ML estimates (not first-principles results)

[an ML model of the study of adsorption in HSE06 (starting from r2SCAN's structures)] Be2ZnCaS4 in I-4, (100) slab: adsorption energy of CO by HSE06 = -0.5 eV
[ML-r2SCAN] Mg5Pd6Ga in Immm: predicted band gap = 0.0 eV
[ML-r2SCAN and r2SCAN+rVV10] Sr2SiTe2Se2 in P2_1/m: electronic permittivity = 6.1
[ML-r2SCAN and r2SCAN+rVV10] AlSF in P3m1: electronic permittivity = 3.4